Estimated by a model fitted to DFT

ML-estimated r²SCAN+rVV10 run on M'-type GdTaO4(010) covered by rhombohedral Ca2AsI(10-11) finished: W_sep = 0.55 J/m2
ML-estimated r²SCAN+rVV10 run on TiSi2(021) [Cmcm] covered by B2 TmTl(100) finished: W_sep = 3.11 J/m2
ML-estimated r²SCAN+rVV10 run on I41md NbP(101) on P63/mmc NbSe2(0001) finished: W_sep = 1.17 J/m2
ML-estimated r²SCAN+rVV10 run on Fddd RuAl2(001) on I41/a SrZnF4(001) finished: W_sep = 0.87 J/m2
ML-estimated r²SCAN+rVV10 run on hexagonal LaGa2(0001) covered by hexagonal Ti(0001) finished: W_sep = 3.55 J/m2
ML-estimated r²SCAN+rVV10 run on rhombohedral NiS(10-11) covered by hexagonal Ru(10-11) finished: W_sep = 3.52 J/m2
ML-estimated r²SCAN+rVV10 run on I4/mmm In(101) on P63/mmc Tl(0001) finished: W_sep = 0.9 J/m2
ML-estimated r²SCAN+rVV10 run on rhombohedral RbTmO2(10-14) covered by hexagonal YSi2(11-20) (remark: this method failed a lab check: work of separation) finished: W_sep = 1.04 J/m2
ML-estimated r²SCAN+rVV10 run on P42/n Hf3Ge(110) on Im-3m Ta(110) finished: W_sep = 4.42 J/m2
ML-estimated r²SCAN+rVV10 run on C49 ZrSi2(001) covered by rutile-type IrO2(110) finished: W_sep = 3.56 J/m2
ML-estimated r²SCAN+rVV10 run on hexagonal Pm(0001) covered by monoclinic Ni3Sn4(100) finished: W_sep = 3.17 J/m2
ML-estimated r²SCAN+rVV10 run on Ca(001) on Na2O(111) (antifluorite structure) (remark: this method failed a lab check: a work of adhesion's change between two substrates) finished: W_sep = 0.42 J/m2
ML-estimated r²SCAN+rVV10 run on orthorhombic FeAl6(001) covered by cubic HfRu(100) finished: W_sep = 5.05 J/m2
ML-estimated r²SCAN+rVV10 run on cubic AlP(110) covered by chalcopyrite AgGaTe2(101) finished: W_sep = 0.59 J/m2
ML-estimated r²SCAN+rVV10 run on orthorhombic GdAlO3(001) covered by cubic Ge(111) finished: W_sep = 0.83 J/m2
ML-estimated r²SCAN+rVV10 run on cubic Y2Ti2O7(100) covered by t-HfO2(001) finished: W_sep = 2.1 J/m2
ML-estimated r²SCAN+rVV10 run on tetragonal Nb3B2(111) covered by hexagonal Cd(10-10) finished: W_sep = 2.57 J/m2
ML-estimated r²SCAN+rVV10 run on tetragonal Mo2N(100) covered by CrB-type NiB(111) finished: W_sep = 3.51 J/m2
ML-estimated r²SCAN+rVV10 run on P63/mmc Ti(0001) on P63/mmc Tm(0001) finished: W_sep = 3.21 J/m2
ML-estimated r²SCAN+rVV10 run on fluorite-type RaF2(111) covered by orthorhombic Nb3B4(001) (remark: this method failed a lab check: work of separation) finished: W_sep = 0.81 J/m2
ML-estimated r²SCAN+rVV10 run on Al(111) coating on δ-MoN-type MoN(0001) (remark: this method has passed no lab check, and failed one on pairs that react) finished: W_sep = 3.09 J/m2
ML-estimated r²SCAN+rVV10 run on rhombohedral TlBiS2(10-14) covered by cubic NiAl(110) (remark: this method failed a lab check: work of separation) finished: W_sep = 1.29 J/m2
ML-estimated r²SCAN+rVV10 run on P63/mmc InGaO3(10-12) on I-42d AgAlTe2(101) finished: W_sep = 1.17 J/m2
ML-estimated r²SCAN+rVV10 run on orthorhombic Au2O3(100) covered by monoclinic Sr2Ru3O10(100) (remark: this method failed a lab check: work of separation) finished: W_sep = 1.36 J/m2